Neural-network predictions for known or invented materials

With ML-HSE06+SOC, we obtain for the junction between InxGa1−xAs (x = 0.4375) and InxAl1−xP (x = 0.3125) grown on InP(001) (remark: this method failed a lab check) a barrier height for holes going from In0.4375Ga0.5625As to In0.3125Al0.6875P of 0.55 eV.